A fitted model's guesses for materials that may not exist (not first-principles results)

ML-r²SCAN run on Ru on AlP(110) finished: interface energy E_int = 1.23 J/m2
ML-r2SCAN+rVV10 run on non-crystalline Si-H-C (19 at.% H and 10 at.% C, balance Si, 2.079 g/cm3) (remark: a learned potential made the glass) finished: Young's modulus of elasticity = 91 GPa
ML-r2SCAN+rVV10 with HSE06 band edges run on Ibam SiS2(010) on Pnma GdScO3(001), fit 2 (remark: 4f levels left out) finished: valence band discontinuity ΔEv (positive if higher in SiS2) = -0.80 eV
ML-HSE run on zirconium trisulphide (ZrS3) (No. 11), chlorine dopant on a sulfur site (remark: further charges may be stable) finished: charge-state transition level (+/0) referenced to the VBM = 1.92 eV
ML-r2SCAN+rVV10 with HSE06 band edges run on BaMgF4(010) (Cmc2_1)/Dy2O3(110) (Ia-3) heterojunction (remark: 4f levels left out) finished: valence band discontinuity ΔEv (positive if higher in BaMgF4) = -3.60 eV
ML-HSE run on ErAl(BO3)2(10-14) (No. 148), from the bulk band edges (remark: 4f levels left out) finished: ionization potential = 8.48 eV
ML-r2SCAN+rVV10 with HSE06 band edges run on CrS3 (P21/m), S vacancy, in the growth that favours it most (remark: further charges may be stable) finished: formation energy with the Fermi level at midgap = 0.71 eV
ML-r2SCAN with hybrid band edges run on 4H-SiC/a-Nd0.7Ta0.3O1.8 interface (remark: a learned potential made the glass; this method failed a lab check; 4f levels left out) finished: conduction band offset (Nd0.7Ta0.3O1.8 minus 4H-SiC) = 0.24 eV
ML-r2SCAN+U run on Co4Bi6Rh15S3O45 (No. 7) finished: K0 = 161 GPa
ML-r2SCAN+rVV10 run on non-crystalline Si0.67Mg0.33O1.67 (remark: a learned potential made the glass) finished: formation energy = -2.97 eV/atom
ML-r²SCAN run on hafnium metal (Hf) (No. 194), Nb in dilute solid solution finished: solution energy relative to the elemental solute = 0.64 eV
ML-r2SCAN with HSE06 band edges run on Pd5B2 on 4H-SiC(000-1) (remark: this method failed a lab check) finished: electron barrier height = 1.17 eV
ML-r²SCAN run on largely disordered Zr3Os/a-ZrO2 gate stack, with 2 O/nm² at the interface (remark: a learned potential made the glass; this method failed a lab check) finished: effective work function (EWF) = 3.57 eV
ML-r2SCAN+U run on SrNi2Ti2O7 (Fmm2) (remark: without LO-TO splitting) finished: highest optical phonon frequency at Γ = 776 cm⁻¹
ML-HSE run on VNp2IrO8 (No. 65) finished: predicted band gap = 0.06 eV
ML-r²SCAN run on Y6Rh5Pd (No. 156) finished: formation energy = -0.87 eV/atom
ML-HSE run on Mg2VN3 (No. 36), nitrogen self-interstitial (remark: further charges may be stable) finished: charge-state transition level (0/−) referenced to the VBM = 2.30 eV
ML-r²SCAN run on crystalline W3Zr/a-HfSiO4 gate stack (remark: a learned potential made the glass; this method failed a lab check) finished: effective work function (EWF) = 4.09 eV
ML-r²SCAN run on stack with a mixed oxide of barium (50%) and tin (50%) between amorphous SiO2 and amorphous HfO2 (remark: a learned potential made the glass; this method failed a lab check; the HfO2 is largely crystalline) finished: Vth shift = -0.796 V
ML-r²SCAN run on La2Cu8As (Amm2) finished: shear elastic modulus = 35.0 GPa
ML-r2SCAN+rVV10 run on Im-3m Ra(100) on Im-3m Na(100) (remark: this method failed a lab check) finished: separation work = 0.45 J/m2
ML-r2SCAN+rVV10 run on Ag2SiTe3(0 1 0) (No. 9) finished: ionization potential = 5.25 eV
ML-r2SCAN, quasi-harmonic to first order run on MnCoSi (No. 156) finished: αV/3 at 300 K (r2SCAN) = 12.1 ppm/K
ML-r²SCAN run on SmAu2Si2 (No. 139) (remark: 4f levels left out) finished: predicted band gap = 0.00 eV
ML-r2SCAN+rVV10 run on ZrCu3Ge4Sb24Te48 (No. 4) finished: K0 = 26.4 GPa
ML-r2SCAN+rVV10 run on monolayer ZrNCl on ZrSiTe finished: work per unit area to rigidly separate the interface = 0.22 J/m2
ML-r²SCAN run on Au6Ag5Pd (No. 65) finished: predicted band gap = 0.00 eV
ML-r²SCAN run on SmRuTi (No. 129) (remark: without LO-TO splitting) finished: highest optical phonon frequency at Γ = 268 cm⁻¹
ML-r2SCAN+rVV10 run on Ta2Be3Th (R-3m), (0001) surface finished: work function φ = 3.09 eV
ML-r2SCAN+rVV10 run on interface between Rh(001) and Nb-terminated Nb2AlC(0001) (211 MAX type) (remark: this method failed a lab check) finished: ideal work of separation (W_sep) = 6.33 J/m2
ML-r2SCAN+rVV10 run on SiO₂-B₂O₃-La₂O₃ glass (molar ratio 69.3:26.1:4.6) (remark: a learned potential made the glass) finished: formation energy = -2.86 eV/atom
ML-r2SCAN+rVV10 with HSE06 band edges run on Pm-3m AuZn(110) on P63mc CdSe(11-20) (remark: this method failed a lab check) finished: electron barrier height = 0.09 eV